Source of all values: a machine-learned model estimating the named method's output, not calculations or measurements. Some random noise has been added.

If you need the work of separation for AgMg(110) deposited over O impurities at 8.6e14 cm⁻² on MoB2(10-14) (rhombohedral MoB2 structure) (remark: not checked against measurements), estimated r2SCAN gives about 1.9 J/m2.
Density functional theory with estimated r2SCAN puts the relaxed interfacial work of separation for Be(0001)/MoB2(10-14) (rhombohedral MoB2 structure) with S at 12.8 atoms per nm² between film and substrate (remark: not checked against measurements) at 1.6 J/m2.
For one F atom in an interstitial position paired with Pt at a site normally held by Ge at nearest-neighbour distance in SiGe, ordered as zinc blende (the real alloy is random), we find the estimated HSE06 binding energy (drop in energy from two distant neutral defects to one neutral pair) to be 0.60 eV.
Estimated r2SCAN+rVV10 | a layer of Al(111) on a substrate of B-ended aluminium diboride-type ZrB2(0001) with 0.67 ML of O sandwiched between them (remark: this method has passed no lab check, and failed one on pairs that react) | film-substrate work of separation (including relaxation, with the impurity remaining on the surface where it is more stable) | about 3.0 J/m2
Estimated r2SCAN | substitutional Te at the junction of Cr and SiGe(110) (remark: an idealized interface) | energy of segregation (dopant at the optimal interface site minus dopant in the semiconductor) | -1.43 eV
According to estimated r2SCAN, the interface segregation energy for substitutional B at the interface between Li (bcc) and Si(001) (remark: an idealized interface) equals -1.0 eV.
In this work, the work of adhesion (energy per area to part the interface into relaxed surfaces, leaving the impurity where the energy is lower) for Cu(001) in contact with TiO2-ended BaTiO3(001) (cubic perovskite structure) across an interface containing F at an areal density of 7.6 nm^-2 (remark: not checked against measurements) at the estimated r2SCAN level is about 0.8 J/m².
For ScSn2 on Si(110) with interstitial Zn at the interface (remark: an idealized interface), estimated r2SCAN gives the interfacial segregation energy (energy at the preferred interface site, taking the semiconductor interior as zero) as -1.78 eV.
The value we adopt for the estimated HSE06 neutral-pair binding energy (positive when the pair is more stable than its separate neutral parts) of the Hf_i defect paired with the Mo-on-Si substitution at nearest-neighbour distance in silicon is about 2.3 eV.
Estimated HSE06 puts the defect binding energy (pair and separate parts all uncharged, positive means bound) for one Cu atom in an interstitial position captured by a vacancy on the Si sublattice in silicon at 3.4 eV.
The predicted pairing energy (isolated neutral defects minus neutral pair, positive if bound) for a pair of adjacent defects in silicon comprising one Ag atom in an interstitial position and vanadium on the Si sublattice, using estimated HSE06, is 1.2 eV.
We consider substitutional Sc on the Ge site immediately neighbouring the Mg_Si substitutional defect in SiGe (F-43m), for which the estimated HSE06 binding energy (separated minus paired, all defects neutral) is about 2.20 eV.
